These calculated values have been blurred a little, so none is exact.

In this work, the binding energy (positive if they attract) (between neutral defects) for Sn on Hf's site next to Sn on Hf's site in monoclinic HfO2 (P21/c) at the approximate HSE06 level is -0.3 eV.
The approximate HSE06 number for the binding energy (positive if they attract) (between neutral defects) of a silicon divacancy in zinc-blende Si0.5Ge0.5 (F-43m, no. 216, compositionally ordered alloy) (remark: v_Si–v_Si(0) can rearrange into a lower defect; v_Si–v_Si can rearrange into a lower defect) is 1.1 eV.
The short answer is that the approximate HSE06 binding energy (positive if they attract) (between neutral defects) for a calcium-for-yttrium substitution next to a nitrogen-for-oxygen substitution in cubic Y2O3 is about 1.3 eV.
Evaluating the binding energy (positive if they attract) (between neutral defects) for a silver-for-cadmium substitution next to a phosphorus-for-tellurium substitution in cubic CdTe (remark: the host may rearrange around Ag_Cd–P_Te(0)) with approximate HSE06 gives about -0.02 eV.
According to approximate HSE06, the binding energy (positive if they attract) (between neutral defects) for an aluminum-for-silicon substitution next to a sulfur-for-oxygen substitution in alpha-quartz SiO2 equals 1.8 eV.
Based on approximate HSE06, the binding energy (positive if they attract) (between neutral defects) for P on Si's site next to P on Si's site in α-quartz SiO2 (P3221) (remark: the host may rearrange around P_Si–P_Si(0)) is estimated at 3.1 eV.
